Estimates, from a fitted model

One useful number: Ga0.01Re0.99SeS (#2) has an ML-estimated band gap of 0.90 eV.

One useful number: Cd3N2 has an ML-estimated shear modulus μ of 44 GPa.

One useful number: Si0.2Sn0.8IrSe has an ML-estimated band gap of 0.82 eV.

One useful number: ScTl2F9 has an ML-estimated elastic constant C33 of 86 GPa.

One useful number: SrAgSF0.5H0.5 (space group #129) has an ML-estimated unit-cell parameter c of 12.43 angstroms.

One useful number: H6Te2Se9FeC6Br6 has an ML-estimated volume per atom of 22.8 Å³/atom.